Calculated results with some random noise added

Within approximate HSE06, the Sr_Hf-Ta_Hf complex in HfZrO4 (Pc) (an ordered alloy) is found to have a pair binding energy (Sr_Hf(-2) + Ta_Hf(+1) → Sr_Hf–Ta_Hf(-1)) of 0.74 eV.
Within approximate HSE06, Ca on Hf's site next to Ca on Hf's site in monoclinic HfO2 (remark: the host may rearrange around Ca_Hf–Ca_Hf(-2); the host may rearrange around Ca_Hf(0)) is found to have a complex binding energy for total charge -2 of 0.53 eV.
Within approximate HSE06, hafnium substituting for indium paired with an extra, interstitial oxygen atom in cubic In2O3 is found to have a binding energy with the Fermi level at mid-gap of 0.9 eV.
A complex of Na replacing a Cu atom and substitutional Na on the Cu sublattice in cuprite Cu2O was studied in approximate HSE06, where its charge-neutral pair binding energy equals 0.54 eV.
The C_B-V_B complex in hexagonal BN was studied in approximate HSE06 (remark: v_B can rearrange into a lower defect), where its binding energy associated with C_B(0) + v_B(-2) → C_B–v_B(-2) equals 2.87 eV.
Within approximate HSE06, the Mg_Si-Ti_Si complex in 4H-SiC (P63mc) is found to have an association energy for Mg_Si(-2) + Ti_Si(0) → Mg_Si–Ti_Si(-2) of -0.05 eV.
Within approximate HSE06, a vacancy on the lanthanum site beside calcium replacing a lanthanum atom in rhombohedral perovskite LaAlO3 (remark: the host may rearrange around Ca_La–v_La(0)) is found to have a binding energy of the neutral pair of 1.62 eV.
Substitutional Sn on the Ga site in the first coordination shell of Ca at a site normally held by Ga in β-Ga2O3 was studied in approximate HSE06, where its defect-pair binding energy for Ca_Ga(-1) + Sn_Ga(+1) → Ca_Ga–Sn_Ga(0) equals 0.38 eV.
Within approximate HSE06, the Al_Si-Hf_Si pair in beta-Si3N4 (P63/m) is found to have a binding energy of the complex formed via Al_Si(-1) + Hf_Si(0) → Al_Si–Hf_Si(-1) of -0.22 eV.
Within approximate HSE06, the nearest-neighbour pair of interstitial F and substitutional Al on the Si site in α-quartz SiO2 (remark: Al_Si–F_i(0) can rearrange into a lower defect; Al_Si–F_i can rearrange into a lower defect; F_i can rearrange into a lower defect) is found to have a binding energy of the neutral pair of 1.49 eV.
A nearest-neighbor pair of W substituting for Mo and P in place of one S atom in 2H-MoS2 (P63/mmc) was studied in approximate HSE06, where its pair binding energy (P_S(-1) + W_Mo(0) → P_S–W_Mo(-1)) equals -0.29 eV.
The Zn_Al substitutional defect directly beside the Y_Al substitutional defect in wurtzite AlN was studied in approximate HSE06, where its binding energy (positive if they attract) (between neutral defects) equals 0.3 eV.
Within approximate HSE06, substitutional Mg on the Zr site paired with an empty O lattice site at nearest-neighbour distance in monoclinic ZrO2 is found to have a binding energy (positive if they attract) (between neutral defects) of 6.81 eV.
A H_i interstitial beside the oxygen vacancy in sapphire (Al2O3) was studied in approximate HSE06, where its pair binding energy for a Fermi level at the valence band's top equals 0.3 eV.
F on O's site next to interstitial H in cubic Sc2O3 (Ia-3) was studied in approximate HSE06, where its fixed-charge binding energy for F_O(+1) + H_i(-1) → F_O–H_i(0) equals 0.19 eV.
The nearest-neighbour pair of Ca at a site normally held by Ga and substitutional C on the N site in wurtzite GaN (P63mc) was studied in approximate HSE06 (remark: C_N–Ca_Ga(+4) may not be converged; the host may rearrange around C_N(+3)), where its reaction energy gain for C_N(+3) + Ca_Ga(+1) → C_N–Ca_Ga(+4) equals 3.59 eV.